A fitted model's guesses for possibly hypothetical materials

Formula & Symmetry & Case & Method & Remark & Result \\
\hline
crystalline N on amorphous ZrO2 with 7 O/nm² between them & - & - & ML-r2SCAN & a learned potential made the glass & unrelaxed interfacial separation energy per unit area 3.25 J/m^2 \\
AgVO3 & Cm & Ca on O's site & an ML model of the study of a defect (r2SCAN, against HSE06's band edges) & further charges may be stable & E$_{form}$ (mid-gap Fermi level, growth conditions favoring the defect) 4.10 eV \\
FrCuF5 & Immm & - & ML-r2SCAN & - & CBM effective mass 0.68 mₑ \\
Pd & Fm-3m & dilute Rh solute & ML-r2SCAN & - & solution enthalpy referenced to the pure solute element 0.22 eV \\
hexagonal K$_6$MnTe$_4$ & P6$_3$mc & - & ML-r2SCAN+rVV10 & - & shear modulus μ 8.1 GPa \\
orthorhombic strontium aluminum niobate & Immm & - & ML-r2SCAN & - & estimated electronic band gap 3.26 eV \\
a-Al$_{0.91}$Y$_{0.09}$O$_{0.797}$N$_{0.468}$ & - & - & ML-r2SCAN+rVV10 & a learned potential made the glass & formation energy -2.53 eV atom⁻¹ \\
rhombohedral scandium borate & R$\bar{3}$c & V$_{Sc}$ migration, ion charge: 3, path: the easiest & ML-r2SCAN+U on a learned potential's paths & - & migration energy barrier 2.49 eV \\
cubic RhPt$_3$ & Pm$\bar{3}$m & migration of the Pt interstitial, path: the easiest & ML-r2SCAN on a learned potential's paths & - & migration energy barrier 0.61 eV \\
hexagonal Sr$_3$Cu$_4$Si$_5$Ni & P6$_3$/mmc & (0001) face & ML-r2SCAN & - & surface energy γ 1.12 J/m^2 \\
BaCaErRuO6 & P-1 & - & ML-HSE06 & - & clamped-ion dielectric permittivity ε(∞) 4.95 \\
Ta2NbSn3Se6 & Amm2 & Nb and Sn on each other's sites, charge: 0 & ML-r2SCAN & - & antisite pair formation energy (nearby sites) 3.60 eV \\
tetragonal GeRuAsF & P4/nmm & - & ML-r2SCAN & - & estimated electronic band gap 0.00 eV \\
largely disordered AlY on amorphous HfSiO4 with 7 O/nm² between them & - & - & ML-r2SCAN & a learned potential made the glass; this method failed a lab check & EWF 3.56 eV \\
Cu(111)/PdCoO$_2$(01$\bar{1}$2) stack & - & - & ML-r2SCAN+rVV10 & this method failed a lab check & separation work 2.11 J/m^2 \\
orthorhombic Ti$_2$Ir$_5$Sn & Pbam & - & ML-r2SCAN & - & enthalpy of formation -0.73 eV atom⁻¹ \\